Estimated by a model fitted to DFT

- C15 PrPt<sub>2</sub>(110)/rhombohedral Ga<sub>2</sub>O<sub>3</sub>(01-12) junction: ML-predicted r²SCAN+rVV10 (remark: this method failed a lab check: work of separation) work of interfacial separation 2.13 J/m2
- monoclinic NbSb<sub>2</sub>(001)/hexagonal Pt<sub>2</sub>Ge(10-11) junction: ML-predicted r²SCAN+rVV10 work of interfacial separation 3.06 J/m2
- zircon-type TaBO<sub>4</sub>(110)/hexagonal SrAgP(10-10) junction: ML-predicted r²SCAN+rVV10 work of interfacial separation 0.66 J/m2
- cubic LaSe(100)/tetragonal Ni<sub>2</sub>B(101) junction: ML-predicted r²SCAN+rVV10 work of interfacial separation 2.28 J/m2
- Fm-3m NiSi2(110) on P-43m Cu3VSe4(100): ML-predicted r²SCAN+rVV10 (remark: this method failed a lab check: work of separation) work of interfacial separation 0.87 J/m2
- orthorhombic PtSi(100)/CsCl-type VTc(110) junction: ML-predicted r²SCAN+rVV10 work of interfacial separation 3.97 J/m2
- NaCl-type GdSb(100)/tetragonal Ta<sub>2</sub>Ni(110) junction: ML-predicted r²SCAN+rVV10 work of interfacial separation 3.13 J/m2
- Fm-3m La(111) on R-3m RbTbS2(10-14): ML-predicted r²SCAN+rVV10 (remark: this method failed a lab check: work of separation) work of interfacial separation 1.23 J/m2